Task: estimate the ML-r2SCAN with hybrid band edges result for an a-Tb2O3/Si stack (remark: a learned potential made the glass; this method failed a lab check; 4f levels left out).
Answer: barrier height for electrons going from Si to Tb2O3 1.46 eV

Task: estimate the ML-r2SCAN+rVV10 result for a-Si–Ga–Lu–Ta–O (17.6 at.% Si, 8.8 at.% Ga, 5.6 at.% Lu, 3.2 at.% Ta and 64.8 at.% O) (remark: a learned potential made the glass).
Answer: Young modulus 75 GPa

Task: estimate the ML-r²SCAN result for the (210) facet of Cd2Cr3IrSe8 in P4_332.
Answer: surface energy 0.78 J/m2

Q: What does ML-r2SCAN with HSE06's shift give for amorphous Sn66Si34 oxide (remark: a learned potential made the glass; this method failed a lab check)?
A: The predicted Tauc optical gap is 3.02 eV.

Q: What does an ML model of the study of adsorption in HSE06 (starting from r2SCAN's structures) give for the (001) surface of Cs3Si6C28 in Fddd?
A: The HSE06 ΔE_ads(O) is 1.24 eV.

Task: estimate the ML-r²SCAN result for NO13P3Zr2 in Cc.
Answer: ΔEf -2.51 eV/atom

Q: What does ML-r2SCAN+rVV10 give for the W(110)/SnO2(101) (rutile structure) interface (remark: this method failed a lab check)?
A: The separation work is 3.67 J/m2.

Q: What does ML-r²SCAN give for Al2NiO4 in P2_1/m?
A: The average linear thermal expansion coefficient at 300 K is 7.2 10⁻⁶/K.